ML-r2SCAN+rVV10 predicts that Ni5P4S in I4/m has a plasma frequency of 4.07 eV.

ML-r2SCAN gives tetragonal Al4BeRh5 in P4/mmm a plasma frequency of 4.52 eV.

ML-r2SCAN+rVV10 gives tetragonal FeGeSr in P4/nmm a plasma frequency of 0.72 eV.

ML-r2SCAN predicts that tetragonal S12Sc10Te19V7 in P4_2/n has a plasma frequency of 0.96 eV.